Rough figures, taken from calculations and perturbed at random.

As for the vacancy-H pair (V(O)–H(i)) in magnesium oxide (Fm-3m), the binding energy (positive if they attract) (v_O(+2) + H_i(+1) → v_O–H_i(+3)) with approximate PBE0 comes out at about -0.8 eV.
Property: hole barrier; system: the Cr3C (010)/PbSe (111) interface (remark: this method failed a lab check: a barrier's change between two metals on one substrate); approximate r²SCAN+rVV10 with HSE06 band edges value: 0.85 eV.
The entry for the TiO2 (101) [I4_1/amd]/ZnF2 (100) heterojunction records the approximate r²SCAN+rVV10 with HSE06 band edges conduction offset (film less substrate) as about -0.98 eV.
For reference, the approximate HSE06 with spin–orbit coupling hole barrier from the first layer into the second for In0.9375Al0.0625As0.625P0.375/InP on InP(001) is about 0.30 eV.
The approximate DFT-r2SCAN data give the activation energy of diffusion for vacancy-mediated W diffusion on the Rh sublattice in fcc rhodium as 4.08 eV.
For the segregation energy (from the interior of GaN) for substitutional Sn on the Al or Ga site at the Al0.25Ga0.75N/GaN(0001) heterointerface (incorporated dose: 0.95x10^14 at/cm2), the approximate DFT-r2SCAN value is about 0.0 eV.
At the approximate DFT-r2SCAN level, the lowest energy found relative to the nearest pair (charge 0, 4.71 Å apart) for the C-Sn pair (C(Ge)–Sn(Ge)) in diamond-cubic germanium (Fd-3m) is about 0.31 eV.
[approximate r²SCAN+rVV10 with HSE06 band edges] The hole barrier from the lower sheet into the upper for a bilayer with InOBr on top of Mo0.5W0.5S2 (remark: this method failed a lab check: barrier for holes) is about 2.38 eV.
Note on GaAs0.375P0.625/AlP on GaP(001): hole barrier from the first layer into the second with approximate HSE06 with spin–orbit coupling is about 1.21 eV.
For the top of the highest hop in which the guest moves of vacancy-mediated Hf diffusion on the Ga sublattice in zinc-blende gallium phosphide (doubly negative), approximate DFT-r2SCAN yields about 1.0 eV.
For the activation energy of diffusion of vacancy-mediated Ge diffusion on the Ti sublattice in hcp titanium, approximate DFT-r2SCAN yields 3.40 eV.
The approximate DFT-HSE06 functional places the transition level above valence band (+1/-1) for N on O's site next to a vacancy of O in InGaZnO4 (P2/m, an ordered alloy) at about 2.5 eV.
